Formula	Space group	Case	Functional	Remark	Result
PbSnO3/BaxPb1−xTiO3 (x = 0.5) on a (001) BaSnO3 substrate	-	-	an ML model of a dielectric-dependent hybrid+SOC	this method failed a lab check	electron barrier from the first layer into the second -0.19 eV
Al3Ba3Zn8	Immm	-	ML-r2SCAN meta-GGA	-	plasma frequency 3.53 eV
MgRh2Y2(210) surface	P4/mbm	-	ML-r2SCAN meta-GGA	-	surface energy 1.29 J/m²
crystalline NbTaN2 on an a-HfSiO4 substrate	-	-	ML-r2SCAN meta-GGA	a learned potential made the glass	unrelaxed work of separation 0.75 J/m²
glassy Se82Ge10S8	-	-	ML-r²SCAN with HSE06's shift	a learned potential made the glass; this method failed a lab check	predicted Tauc gap 1.61 eV
InP/In0.375Al0.625As0.5Sb0.5 on a (110) InP substrate	-	-	ML-HSE06+SOC	this method failed a lab check	hole barrier from the first layer into the second -0.75 eV
Ge2Mg3Rh	Pnma	-	ML-r2SCAN meta-GGA	-	plasma frequency 3.52 eV
Cd(10-10) contact to 1L α-In2Se3 (tetrahedral In down)	-	-	ML-r²SCAN+rVV10	-	unrelaxed work of separation 0.32 J/m²
ZrV2C2	Immm	(105) surface	ML-r2SCAN meta-GGA	-	work function 3.82 eV
ordered Cu2Sn0.25Si0.75S3	P1	-	ML-r2SCAN meta-GGA	-	formation energy -0.52 eV per atom
Sn3OF4	Cc	-	ML-HSE06 hybrid DFT	-	predicted band gap 3.59 eV
Sr(OH)2	Pnma	(001) surface	ML-r²SCAN+rVV10	-	ionization potential 5.39 eV
PbTiO3/KxNa1−xSbO3 (x = 0.5) on a (001) KNbO3 substrate	-	-	an ML model of a dielectric-dependent hybrid+SOC	this method failed a lab check	electron barrier from the first layer into the second -2.00 eV
BaxPb1−xTiO3 (x = 0.5)/SrSnxTi1−xO3 (x = 0.75) on a (001) Ba0.5Pb0.5TiO3 substrate	-	-	an ML model of a dielectric-dependent hybrid+SOC	this method failed a lab check	hole barrier from the first layer into the second 1.36 eV
F8Ge2Zr	P42/mnm	-	ML-r2SCAN meta-GGA	-	electronic permittivity 2.68
Li2Ti6SN8	F-43m	(100) surface, from the bulk band edges	ML-r2SCAN meta-GGA	-	ionization potential 4.88 eV
Al3Hf5	P4/mmm	-	ML-r2SCAN meta-GGA	-	shear modulus 58 GPa
amorphous Si75La17Np8 oxynitride with 33% N	-	-	ML-r2SCAN meta-GGA	a learned potential made the glass	formation energy -2.37 eV/atom
AlNi6Zr5	Immm	-	ML-r2SCAN meta-GGA	-	shear modulus 36.6 GPa
Au(110) contact to 1L ZrS3	-	-	ML-r²SCAN+rVV10	-	unrelaxed work of separation 0.71 J/m²
La5Mn3N8(100) surface	Cmcm	from the bulk band edges	ML-HSE06 hybrid DFT	-	ionization potential 2.99 eV
FHoTe	P4/nmm	native Te interstitial (Te(i))	ML-HSE06 hybrid DFT	further charges may be stable; 4f levels left out	transition level above valence band (+1/0) 0.47 eV
C2SeSnZr4(10-12) surface	P-6m2	-	an ML model of the study of adsorption in HSE06 (starting from r²SCAN+rVV10's structures)	-	adsorption energy of H by HSE06 -1.11 eV
GeS3Sn(001) surface	C2/m	-	ML-r²SCAN+rVV10	-	ionization potential 5.79 eV
magnesium molybdate	C2/m	-	ML-HSE06 hybrid DFT	-	predicted band gap 5.28 eV
Cl4TiZn	Cm	absolute temperature 300 K	ML-r²SCAN+U	-	isotopically pure lattice thermal conductivity 1.87 W/(m K)
Er6LaS8	Fm-3m	-	ML-r2SCAN meta-GGA	-	resistivity at 300 K 28.5 μΩ cm
AgIrMgZr	F-43m	-	ML-r2SCAN meta-GGA	-	plasma frequency 4.70 eV
Al4Mg3Nb2	C2/m	-	ML-r2SCAN meta-GGA	-	plasma frequency 2.97 eV
Li3YFe4Se9	I-42d	Fe migration by the vacancy mechanism, charge: 3, path: the easiest	ML-HSE06 on a learned potential's paths	-	migration barrier 0.82 eV
AlCuPd2Zn2	P4/mmm	-	ML-r2SCAN meta-GGA	-	bulk modulus 152 GPa
interface between Nb(110) and Ti-terminated 211 MAX-structured Ti2AlC(0001)	-	-	ML-r²SCAN+rVV10	this method failed a lab check	work of separation 4.56 J/m²